Calculated results with some random noise added

approximate HSE06 gives Ca occupying one Al site paired with a single Ti atom replacing Al at nearest-neighbour distance in α-Al2O3 an energy released by the reaction Ca_Al(+1) + Ti_Al(+1) → Ca_Al–Ti_Al(+2) of 0.13 eV.

approximate HSE06 gives In in place of one Si atom next to Te on the Si site in silicon a binding energy of the neutral pair of 2.15 eV.

approximate HSE06 gives one Ba atom in place of a host Hf atom adjacent to Sr at a site normally held by Hf in monoclinic HfO2 a binding energy of the pair in charge state -4 of -0.23 eV.